Estimates, from a fitted model

Columns: ML-estimated bandgap [electronvolts]; ML-estimated bulk modulus [GPa]; ML-estimated high-frequency permittivity
Sr2Cr2Te2Se3 0.58 46.5 9.6
Cs2Ca3CrSi4N9 2.66 114 4.51
SrH2O2 6.17 31.8 2.63
CuI2 1.48 17.6 6.9
Cu1.9Ag0.1ZnSnS4 1.49 70 7.3
K2Nd6Ti8ZnO27 3.42 155 4.77
Ba2AlS6 2.89 39.3 4.62
In0.04Ga0.96As0.9P0.1 1.47 74 10.7
Sc4Mn3Se2S8 1.79 68 7.2
P21/c NaFe5SrO9 1.84 115 4.48
LiLa2TmTe2S3 1.76 52 7.1
RbSmSiSe4 2.60 23.4 5.3
Be0.9Sr0.1Br2 6.31 14.8 3.03
WS1.67O0.33 1.96 63 10.4
Mg0.95Al0.05S 5.15 77 5.0
Y2Ag2Sn2SO10 3.21 110 3.72